Estimates for ideal, clean interfaces

[ML-r2SCAN+rVV10] Li2S(110) with a Pt(100) overlayer (remark: this method failed a lab check: work of separation): W_sep = 1.8 J m-2
[ML-r2SCAN+rVV10] CdTe(110) with a Zr5Si3(10-10) overlayer (remark: this method failed a lab check: work of separation): W_sep = 1.9 J m-2
[ML-r2SCAN+rVV10] P63/mmc Co(0001) on Pnma NiGe(001): W_sep = 3 J m-2
[ML-r2SCAN+rVV10] BaSnO3(100) with a rhombohedral GeTe(11-20) overlayer: W_sep = 1 J m-2